ML estimates for possibly hypothetical materials (not calculations).

With ML-hybrid DFT (HSE06), we obtain for Zn on B's site in Li3BN2 (space group P21/c) (remark: further charges may be stable) a transition level above valence band (0/-1) of 1.72 eV.